Rough figures, taken from calculations and perturbed at random

{"compound": "Hf0.5Zr0.5O2 in hafnia's polar orthorhombic form, with Hf and Zr in alternate (001) planes", "system": "one Si atom in place of a host Hf atom immediately neighbouring substitutional Al on the Hf site", "method": "approximate HSE06", "remark": "some electrons of Al_Hf–Si_Hf(-3) may be the host's own; some electrons of Si_Hf(-2) may be the host's own", "binding energy (attraction positive) for Al_Hf(-1) + Si_Hf(-2) → Al_Hf–Si_Hf(-3) [eV]": 0.43}
{"compound": "monoclinic HfO2", "system": "Mg substituting for Hf in the first coordination shell of Sc occupying one Hf site", "method": "approximate HSE06", "remark": "the host may rearrange around Mg_Hf(+1)", "reaction energy gain for Mg_Hf(+1) + Sc_Hf(-1) → Mg_Hf–Sc_Hf(0) [eV]": 0.78}
{"compound": "wurtzite GaN", "system": "In_Ga-V_N pair", "method": "approximate HSE06", "binding energy (positive if they attract) (In_Ga(0) + v_N(0) → In_Ga–v_N(0)) [eV]": 0.47}
{"compound": "theta-Al2O3", "system": "Si-on-Al substitution adjacent to the Ga-on-Al substitution", "method": "approximate HSE06", "binding energy of the pair in charge state +1 [eV]": 0.51}
{"compound": "wurtzite AlN", "system": "complex of S in place of one N atom and a V_Al vacancy", "method": "approximate HSE06", "remark": "S_N–v_Al can rearrange into a lower defect; v_Al can rearrange into a lower defect", "binding energy (positive if they attract) (between neutral defects) [eV]": 6.11}